LaPaS<sub>4</sub> (R-3m), native S interstitial
functional: ML-HSE06
remark: further charges may be stable
(0/+) charge transition level below the CBM: 1.58 eV

LiSbBrF<sub>3</sub> (P-1), F vacancy
functional: ML-HSE06
remark: further charges may be stable
(0/+) charge transition level below the CBM: 1.95 eV

Lu2WO6 (P2/c), interstitial H
functional: ML-HSE06
remark: further charges may be stable
(0/+) charge transition level below the CBM: 0.98 eV

BaPd<sub>2</sub>S<sub>4</sub> (P2<sub>1</sub>/m), substitutional As impurity at the S site
functional: ML-DD-RSH-CAM
remark: further charges may be stable
(0/+) charge transition level below the CBM: 1.40 eV